Output of a DFT surrogate for known or invented materials:

When Li2La2Al3B2Pd17 (Fm-3m) is calculated with ML-r2SCAN, the interband ε2 at 1.25 eV is 29. We ran ML-r2SCAN on LaNiIrGa2 intermetallic (I-4m2) and found that its interband ε2 at 1.25 eV is 25. When Ni2PZn6 (P-3m1) is calculated with ML-r2SCAN, the interband ε2 at 1.25 eV is 28. We ran ML-r2SCAN on La2Pd6PtSi (C222) and found that its interband ε2 at 1.25 eV is 28.